Machine-learning estimates, not calculations

ML-predicted r²SCAN+rVV10 predicts that P-3m1 Sb2Te(0001) on Cmcm Al2TiO5(011) (remark: this method failed a lab check: work of separation) has an ideal work of separation of 0.2 J/m².